Machine-learning estimates, not calculations

surrogate r2SCAN+rVV10 gives P63/mmc Dy(10-10)/C2/m Al2O3(100) (remark: this method failed a lab check: work of separation) an ideal work of separation (W_sep) of 1.26 J/m2.
surrogate r2SCAN+rVV10 predicts that Fm-3m Pt(110)/Pbcm CaNb2O4(100) (remark: this method failed a lab check: work of separation) has an ideal work of separation (W_sep) of 2.44 J/m2.
surrogate r2SCAN+rVV10 predicts that Immm Sr2PdO3(001)/P213 RuSi(110) has an ideal work of separation (W_sep) of 0.96 J/m2.
surrogate r2SCAN+rVV10 predicts that I4/m Nb5Se4(110)/P6/mmm ZrB2(0001) has an ideal work of separation (W_sep) of 2.68 J/m2.
surrogate r2SCAN+rVV10 gives I4/mcm Pt3Ge(101) on P63/mmc WSe2(0001) (remark: this method failed a lab check: work of separation) an ideal work of separation (W_sep) of 0.99 J/m2.
surrogate r2SCAN+rVV10 gives Pnnm PtGe2(010)/P63/mmc Lu(0001) an ideal work of separation (W_sep) of 3.19 J/m2.
surrogate r2SCAN+rVV10 predicts that P-6m2 WC(10-10)/Fd-3m ZnAl2O4(111) (remark: this method failed a lab check: work of separation) has an ideal work of separation (W_sep) of 1.56 J/m2.
surrogate r2SCAN+rVV10 predicts that Fd-3m YPt2(110) on Cmcm YSi(010) has an ideal work of separation (W_sep) of 3.15 J/m2.
surrogate r2SCAN+rVV10 predicts that Al(111)/V-terminated V3Si(001) (A15 type) (remark: this method has passed no lab check, and failed one on pairs that react) has a separation work of 3.3 J/m2.
surrogate r2SCAN+rVV10 predicts that Im-3m W(110)/P63/mmc Zr2InN(0001) has an ideal work of separation (W_sep) of 5.09 J/m2.
surrogate r2SCAN+rVV10 predicts that Cmcm TiSi2(010) on R-3m RbSmS2(11-20) (remark: this method failed a lab check: work of separation) has an ideal work of separation (W_sep) of 1.37 J/m2.
surrogate r2SCAN+rVV10 gives I4/mcm Ta2Si(101)/I4/mmm Gd2BiO2(001) an ideal work of separation (W_sep) of 2.57 J/m2.
surrogate r2SCAN+rVV10 gives I41/a SrMoO4(001) on I41/amd In2S3(001) an ideal work of separation (W_sep) of 0.67 J/m2.
surrogate r2SCAN+rVV10 gives C2/m Ga2O3(100)/Pnnm FeSe2(101) an ideal work of separation (W_sep) of 0.43 J/m2.
surrogate r2SCAN+rVV10 gives Pm-3m RuAl(100)/I4/mcm Ta2B(101) an ideal work of separation (W_sep) of 6.74 J/m2.
surrogate r2SCAN+rVV10 predicts that P63/mmc Zr2InN(0001)/Pm-3m FeCo(110) has an ideal work of separation (W_sep) of 4.7 J/m2.
surrogate r2SCAN+rVV10 predicts that P21/m MoTe2(001)/R-3m Sb2Te2Se(0001) (remark: this method failed a lab check: work of separation) has an ideal work of separation (W_sep) of 0.28 J/m2.
surrogate r2SCAN+rVV10 predicts that Fm-3m Au(110)/Pa-3 PtP2(110) (remark: this method failed a lab check: work of separation) has an ideal work of separation (W_sep) of 2.57 J/m2.
surrogate r2SCAN+rVV10 predicts that C2/m CoGe(100)/Pm-3m HoHg(100) has an ideal work of separation (W_sep) of 3.44 J/m2.
surrogate r2SCAN+rVV10 gives Pm-3m TmTl(110)/Pm-3m NdHg(100) an ideal work of separation (W_sep) of 1.93 J/m2.
surrogate r2SCAN+rVV10 predicts that I4/mcm Hf2Si(211)/P63/mmc Ti(10-11) has an ideal work of separation (W_sep) of 4.11 J/m2.
surrogate r2SCAN+rVV10 predicts that I4/mmm VNi3(112) on P-3m1 HfTe2(0001) has an ideal work of separation (W_sep) of 1.38 J/m2.
surrogate r2SCAN+rVV10 predicts that I41/a BaWO4(101)/P63/mmc Li3P(0001) has an ideal work of separation (W_sep) of 0.69 J/m2.
surrogate r2SCAN+rVV10 predicts that P-3m1 Ti2O(01-11)/R-3 CaSnO3(01-12) (remark: this method failed a lab check: work of separation) has an ideal work of separation (W_sep) of 2.64 J/m2.
surrogate r2SCAN+rVV10 predicts that F-43m NbFeSb(110) on C2/m MnPS3(001) has an ideal work of separation (W_sep) of 1.07 J/m2.
surrogate r2SCAN+rVV10 gives P6/mmm ThIr5(11-21)/Pm-3m HoTl(111) an ideal work of separation (W_sep) of 3.89 J/m2.
surrogate r2SCAN+rVV10 gives Mo(110)/SrMoO4(001) (scheelite type) (remark: this method failed a lab check: a work of adhesion's change between two substrates) a separation work of 1.52 J/m2.
surrogate r2SCAN+rVV10 gives C2/m Nb2Se(001)/F-43m ErAuSn(110) (remark: this method failed a lab check: work of separation) an ideal work of separation (W_sep) of 1.66 J/m2.
surrogate r2SCAN+rVV10 predicts that Pm-3m HoHg(110)/I41/amd Sn(101) has an ideal work of separation (W_sep) of 1.78 J/m2.
surrogate r2SCAN+rVV10 gives Fm-3m ZrN(100) on F-43m GaP(110) (remark: this method failed a lab check: work of separation) an ideal work of separation (W_sep) of 1.3 J/m2.
surrogate r2SCAN+rVV10 gives P6/mmm SrAg5(11-21)/P-31m Ta2N(10-10) an ideal work of separation (W_sep) of 2.46 J/m2.
surrogate r2SCAN+rVV10 predicts that R-3m Bi2GeTe4(0001) on Fm-3m PbSe(100) has an ideal work of separation (W_sep) of 0.3 J/m2.